Estimates for ideal, clean interfaces

We ran ML-predicted r2SCAN+rVV10 on Cmc21 MoP2(010) on I4/mcm CsN3(101) (remark: this method failed a lab check: work of separation) and found that its work of separation per unit area is 0.4 J/m2.
We ran ML-predicted r2SCAN+rVV10 on a film of Nb (100) on HfPdSn (100) (remark: this method failed a lab check: work of separation) and found that its work of separation per unit area is 3 J/m2.
When P42/mnm CoGa3(100) on Im-3m Nb(110) is calculated with ML-predicted r2SCAN+rVV10, the work of separation per unit area is 3.7 J/m2.
We ran ML-predicted r2SCAN+rVV10 on a film of TiAl3 (001) on Cu2GeSe3 (010) (remark: this method failed a lab check: work of separation) and found that its work of separation per unit area is 2.1 J/m2.
We ran ML-predicted r2SCAN+rVV10 on a film of Mo3Ga (111) on ThSiO4 (100) (remark: this method failed a lab check: work of separation) and found that its work of separation per unit area is 1.6 J/m2.
We ran ML-predicted r2SCAN+rVV10 on a film of NiB (010) on ZnAl2Te4 (100) (remark: this method failed a lab check: work of separation) and found that its work of separation per unit area is 0.7 J/m2.
When a film of cubic LaAlO3 (100) on MgTe (11-20) is calculated with ML-predicted r2SCAN+rVV10, the work of separation per unit area is 0.9 J/m2.
When a film of Mo3Si (110) on cubic ZrO2 (111) is calculated with ML-predicted r2SCAN+rVV10 (remark: this method failed a lab check: work of separation), the work of separation per unit area is 1.7 J/m2.